ML estimates for known or invented materials (not first-principles results)

When Mn2RhTa (P4/mmm) is calculated with ML-r²SCAN, the E_form is -0.26 eV atom⁻¹.
When Mg6La2Pd (R3m) is calculated with ML-r²SCAN, the bulk modulus B_0 is 42.9 GPa.
We ran an ML model of the study of adsorption in HSE06+D4 (starting from r2SCAN's structures) on the (010) surface of Rb2Cr4O13 (Pc) and found that its F adsorption energy (HSE06+D4) is 1.76 eV.
When the (11-20) face of Mg5TiZrHf2Cs (R3m) is calculated with ML-r2SCAN+rVV10, the γ_surf is 0.90 J/m^2.
When Mg3Se2S (Immm) is calculated with ML-r²SCAN, the bulk modulus B_0 is 69 GPa.
We ran ML-r²SCAN on MoFe2O6 (P42/mnm) and found that its E_form is -1.82 eV atom⁻¹.
We ran an ML model of a dielectric-dependent hybrid+SOC on a BaSnO3/Y0.5Bi0.5Sc0.25In0.75O3 heterostructure on a (001) YLuO3 substrate (remark: this method failed a lab check) and found that its valence-band edge of BaSnO3 above that of Y0.5Bi0.5Sc0.25In0.75O3 is -1.47 eV.
When a Va_Cl^0 center in DySeO3Cl (Pnma) (chlorine chemical potential at its upper limit) is calculated with ML-r²SCAN, the formation energy E_f is 4.63 eV.
When Sr (10-10)/NaMgAs (001) is calculated with ML-r2SCAN+rVV10 with HSE06 band edges (remark: this method failed a lab check), the n-type Schottky barrier is 0.09 eV.
We ran ML-r2SCAN with HSE06 band edges on S on O's site in Na3PO4 (Pmn21) (remark: further charges may be stable) and found that its (+1/0) CTL above the VBM is 1.07 eV.
When AlCuPd2 (I4/mmm) is calculated with ML-r²SCAN, the E_form is -0.64 eV atom⁻¹.
When CaThNb2O8 (I-4) is calculated with ML-r²SCAN, the CBM effective mass is 3.9 m0.
When the SrTiO3 (100)/NaF (100) interface, lattice match 2 is calculated with ML-r2SCAN+rVV10 (remark: this method failed a lab check), the ideal work of separation (W_sep) is 0.89 J/m^2.
When NiSrBaF6 (P-31c) is calculated with ML-HSE, the ε_inf is 2.08.
We ran ML-r2SCAN, quasi-harmonic to first order on nickel orthotitanate (Ni2TiO4) (Fd-3m) and found that its r2SCAN-calculated average linear thermal expansivity at T = 300 K is 5.9 ppm/°C.
We ran ML-r2SCAN+rVV10 on P42/mnm MgSb2O6(100) on Pm-3m SrTiO3(100) (remark: this method failed a lab check) and found that its ideal work of separation (W_sep) is 1.36 J/m^2.